ML estimates (not calculations):

When TiPd₂PoO₆ [R3m] is calculated with ML-hybrid DFT (HSE06), the static dielectric constant is 30.5.
We ran an ML model of the study of a defect (r2SCAN, against HSE06's band edges) on Co_Al in AlInP₂ [P4̄m2] (remark: further charges may be stable) and found that its ΔH_f of the defect at E_F = E_VBM + E_g/2 in its most favorable growth limit is 1.35 eV.
When B₃As₂SO₇F₉ [Cc] is calculated with ML-DFT (r2SCAN), the G is 5.8 GPa.
We ran ML-r2SCAN on a learned potential's paths on Si interstitial migration in MnTaSi₂ [Pbam] (path: the easiest) and found that its migration barrier is 0.88 eV.
We ran ML-r2SCAN+rVV10 on Ca (111) bonded to Mo₂C (101) (remark: this method failed a lab check) and found that its reversible work per unit area to separate the interface into two free surfaces is 2.41 J/m2.
We ran ML-PBEsol+SOC on SrPt3Si [P4/nmm] and found that its electron-phonon resistivity at 300 K is 20.3 uOhm cm.
We ran ML-HSE06+D3 on Sc₂CeTl₃S₆ [C2/m] and found that its formation energy per atom is -1.60 eV atom⁻¹.
We ran ML-r2SCAN+rVV10 on La₂GeTe [P6₃cm] and found that its G is 32.1 GPa.
When the TiSe₂/1L GaSe contact is calculated with ML-r2SCAN+rVV10 with HSE06 band edges (remark: this method failed a lab check), the Φ_Bn is 2.05 eV.
When Cd16S8Br3N4Cl [P21/m] is calculated with ML-r2SCAN+rVV10, the G is 14.5 GPa.
When the Sn (100)/1L HfSe₂ contact is calculated with ML-r2SCAN+rVV10 with HSE06 band edges (remark: this method failed a lab check), the Φ_Bn is 0.23 eV.
When Ga₅Ru₃Ba [C2/m] is calculated with ML-DFT (r2SCAN), the predicted E_gap is 0.00 eV.
We ran ML-r2SCAN with HSE06's shift on melt-quenched amorphous Ge₄₅Te₃₈As₁₇ (remark: a learned potential made the glass; this method failed a lab check) and found that its predicted E_Tauc is 0.39 eV.
We ran ML-r2SCAN with HSE06's shift on melt-quenched amorphous SnO₂-Ga₂O₃ (molar ratio 84.4:15.6) (remark: a learned potential made the glass; this method failed a lab check) and found that its predicted E_Tauc is 2.33 eV.
We ran ML-r2SCAN with HSE06's shift on amorphous Ge34Te41Se25 (remark: a learned potential made the glass; this method failed a lab check) and found that its predicted E_Tauc is 0.72 eV.
We ran ML-DFT (r2SCAN) on RhPdNi₈Mn₆ [Pmma] and found that its ω_p is 4.03 eV.